Learned estimates of DFT results for materials that may not exist.

With ML-r²SCAN with hybrid band edges, we obtain for an a-SiO$_{0.44}$N$_{1.04}$/4H-SiC stack (remark: a learned potential made the glass; this method failed a lab check) a barrier height for electrons going from the semiconductor to the insulator of 1.95 eV.

Calculations on Tl$_{3}$InS$_{2}$ (P31m) with ML-r²SCAN+rVV10 yield a G of 9.8 GPa.